Y3TiS2 (space group C2/m); ML-DFT-r2SCAN; perceptual lightness L* 71.7
MgPt2ZnGa (space group P3m1, trigonal); ML-DFT-r2SCAN; perceptual lightness L* 77.9
CaSrZnSi (space group Amm2, orthorhombic); ML-DFT-r2SCAN; perceptual lightness L* 74.0
TiVMo4 (space group P4/mmm, tetragonal); ML-DFT-r2SCAN; perceptual lightness L* 81.7
NiCu2Sn8 (space group C2/m); ML-DFT-r2SCAN; perceptual lightness L* 89.2
YHfPd3 (space group Pnma); ML-DFT-r2SCAN; perceptual lightness L* 74.1
Ba2CeGa2Bi4 (space group Pnnm); ML-r2SCAN+rVV10; perceptual lightness L* 72.4
Sr2ZnPt4Ge3 (space group P-4m2, tetragonal); ML-DFT-r2SCAN; perceptual lightness L* 78.9